# Neural-network predictions for real and hypothetical materials (not calculations)

With ML-r2SCAN meta-GGA, we obtain for Rh2AuSn [I4/mmm] a shear modulus of 60 GPa.